Machine-learning estimates, not calculations

ML-predicted r²SCAN+rVV10 predicts that P21/m TaS3(10-2) on Fm-3m Cu(111) has a work of separation (WoS) of 1 J/m².
ML-predicted r²SCAN+rVV10 predicts that α-MoGe2 (100)/monoclinic Pt5Se4 (001) has a work of separation (WoS) of 1.4 J/m².
ML-predicted r²SCAN+rVV10 predicts that tetragonal MgF2 (110)/tetragonal LuPO4 (100) has a work of separation (WoS) of 0.6 J/m².
ML-predicted r²SCAN+rVV10 predicts that cubic NaCl (100)/tetragonal WO3 (001) has a work of separation (WoS) of 0.2 J/m².
ML-predicted r²SCAN+rVV10 predicts that the Au (001)/TiO2 (001) (brookite type) interface (remark: this method failed a lab check: a work of adhesion's change between two substrates) has an interfacial cleavage energy of 0.6 J/m².
ML-predicted r²SCAN+rVV10 gives F-43m BN(100) on P21/c NdS2(100) a work of separation (WoS) of 1.1 J/m².
ML-predicted r²SCAN+rVV10 gives cubic HfW2 (100)/tetragonal BiOF (001) (remark: this method failed a lab check: work of separation) a work of separation (WoS) of 1.6 J/m².
ML-predicted r²SCAN+rVV10 gives hexagonal Si3N4 (10-10)/PuBr3-type DyCl3 (010) a work of separation (WoS) of 0.7 J/m².